Estimated by a model fitted to DFT

Compound  Method  Remark  Result
Cd(0001)/Ti-terminated Ti2AlN(0001) (211 MAX structure)  ML-r2SCAN+rVV10  this method has passed no lab check, and failed one on pairs that react  work of interfacial separation per unit area 3.05 J m⁻²
high-temperature BaSiO3(001) with a monoclinic Ta2Te3(20-1) overlayer  ML-r2SCAN+rVV10  this method failed a lab check: work of separation  interface separation energy 0.34 J m⁻²
P63mc CdBr2(0001) on I4/mmm Ba2HfS4(110)  ML-r2SCAN+rVV10  -  interface separation energy 0.17 J m⁻²
P3121 IrGe4(0001) on P21/m MoTe2(001)  ML-r2SCAN+rVV10  -  interface separation energy 0.79 J m⁻²
cubic Cs2TeBr6(111) with a cubic GaAs(111)A overlayer  ML-r2SCAN+rVV10  -  interface separation energy 0.4 J m⁻²
C2/m TaAs2(10-1) on Fm-3m Cu(100)  ML-r2SCAN+rVV10  -  interface separation energy 2.05 J m⁻²
tetragonal Ba2SnO4(001) with a cotunnite-type BaH2(001) overlayer  ML-r2SCAN+rVV10  -  interface separation energy 0.65 J m⁻²
cubic Ca(100) with an inverse perovskite Ti3InN(100) overlayer  ML-r2SCAN+rVV10  -  interface separation energy 1.45 J m⁻²
β-Li3Sb(100) with a fcc Cu(100) overlayer  ML-r2SCAN+rVV10  this method failed a lab check: work of separation  interface separation energy 1.56 J m⁻²
Td-TaIrTe4(001) with a cubic LaH2(110) overlayer  ML-r2SCAN+rVV10  -  interface separation energy 0.97 J m⁻²
CoAl(110)/Si2N2O(010) (sinoite structure)  ML-r2SCAN+rVV10  this method failed its lab check  work of interfacial separation per unit area 2.14 J m⁻²
I-42m Cu2HgSiTe4(001) on Pm-3m Na3OCl(100)  ML-r2SCAN+rVV10  -  interface separation energy 0.86 J m⁻²
P63/m Ti3Se4(10-10) on F-43m BN(110)  ML-r2SCAN+rVV10  this method failed a lab check: work of separation  interface separation energy 1.25 J m⁻²
P6/mmm LaGa2(0001) on Fm-3m LaN(100)  ML-r2SCAN+rVV10  this method failed a lab check: work of separation  interface separation energy 1.58 J m⁻²
tetragonal Cs2HgO2(001) with a cubic SrMg(100) overlayer  ML-r2SCAN+rVV10  this method failed a lab check: work of separation  interface separation energy 1.01 J m⁻²
rhombohedral MnTiO3(01-12) with a cubic LaRu2(110) overlayer  ML-r2SCAN+rVV10  this method failed a lab check: work of separation  interface separation energy 2.12 J m⁻²
cubic Cu3Au(111) with a hexagonal C(0001) overlayer  ML-r2SCAN+rVV10  -  interface separation energy 0.44 J m⁻²
t-HfO2(001) with a rhombohedral SbI3(10-11) overlayer  ML-r2SCAN+rVV10  -  interface separation energy 0.43 J m⁻²
tetragonal LaCuOS(001) with a cubic Ca(100) overlayer  ML-r2SCAN+rVV10  this method failed a lab check: work of separation  interface separation energy 2.63 J m⁻²
monoclinic Y2GeO5(110) with a tetragonal CoPt(101) overlayer  ML-r2SCAN+rVV10  this method failed a lab check: work of separation  interface separation energy 1.33 J m⁻²
orthorhombic Ag2GeO3(011) with a cubic YNiBi(110) overlayer  ML-r2SCAN+rVV10  -  interface separation energy 2.43 J m⁻²
hexagonal ZrB2(10-11) with a cubic RuAl(100) overlayer  ML-r2SCAN+rVV10  -  interface separation energy 5.59 J m⁻²
tetragonal Fe2B(001) with a hexagonal NiSb(10-10) overlayer  ML-r2SCAN+rVV10  -  interface separation energy 2.66 J m⁻²
PuBr3-type DyCl3(001) with a stannite-type Cu2CdSnTe4(001) overlayer  ML-r2SCAN+rVV10  -  interface separation energy 0.15 J m⁻²
monoclinic ZrSe3(001) with a tetragonal MgF2(100) overlayer  ML-r2SCAN+rVV10  -  interface separation energy 0.21 J m⁻²
Pt(001) on Si2N2O(010) (sinoite structure)  ML-r2SCAN+rVV10  this method failed its lab check  work of interfacial separation per unit area 2.32 J m⁻²
F-43m AlP(110) on I-42d CuGaS2(101)  ML-r2SCAN+rVV10  -  interface separation energy 0.93 J m⁻²
hexagonal Ti2AlC(0001) with an orthorhombic RuB2(110) overlayer  ML-r2SCAN+rVV10  -  interface separation energy 5.62 J m⁻²
rhombohedral BiI3(0001) with a tetragonal Bi2O2Se(112) overlayer  ML-r2SCAN+rVV10  -  interface separation energy 0.28 J m⁻²
tetragonal NbAs(101) with a body-centered cubic Mo(100) overlayer  ML-r2SCAN+rVV10  -  interface separation energy 4 J m⁻²
cubic CaSe(100) with a hexagonal Co(10-10) overlayer  ML-r2SCAN+rVV10  this method failed a lab check: work of separation  interface separation energy 1.59 J m⁻²
monoclinic Ni3Sn4(100) with a D0a Cu3Al(021) overlayer  ML-r2SCAN+rVV10  -  interface separation energy 2.83 J m⁻²